Machine-learning estimates

Q: What does an ML model of the study of adsorption in HSE06 (starting from r²SCAN's structures) give for the (012) surface of HgMg2S3 (space group Fdd2)?
A: The HSE06-calculated hydrogen adsorption energy ΔE_H is 0.83 eV.